Estimates, from a fitted model

# ML-estimated band gap [electron volts]; ML-estimated incompressibility [GPa]; ML-estimated coefficient of linear thermal expansion [10⁻⁶/K]; ML-estimated mean atomic volume [Å³ per atom]; ML-estimated static dielectric constant
Ag6Ge0.05P0.95S5Cl 2.06 45.0 19 20.9 12
In2SiSe3 1.51 21.9 18 27.5 21
ZnB3AgTe6 1.69 52 10 23.9 11
InCuSe0.1S1.9 1.44 66 9 21.3 11
CaSiO2.9Se0.1 5.97 98 9 13.66 8
Yb(PS2)2 1.72 29.5 14 22.5 11
In0.74Ga0.26As0.559P0.441 [F-43m, cubic] 1.08 67 5.9 25.2 13
Ba2SmAsO6 4.51 138 9 14.75 19
GeS0.62Se0.38 1.41 38.8 14 21.3 21
CrP0.98Ta0.02S4 1.36 28.0 12 20.5 9
FeNb(CaO3)2 2.05 166 10 11.67 36
Tl6Co(TeO5)2 2.22 53 17 16.94 19
Ag2Si2S5 [Cc] 3.10 31.7 11 21.3 7.9
Zr0.3Hf0.7F4 8.37 85 9 12.56 9
B4GeSe7 2.27 33.9 12 20.4 10
La4Ti4PbO15 3.60 150 10 12.53 90